Rough figures, taken from calculations and perturbed at random

According to approximate DFT-HSE06, the Al–F complex (Al_{Hf}–F_{O}) in orthorhombic hafnium oxide (HfO2) [Pca2_1] has a charge-state transition level (2−/0) referenced to the VBM of 5.58 eV.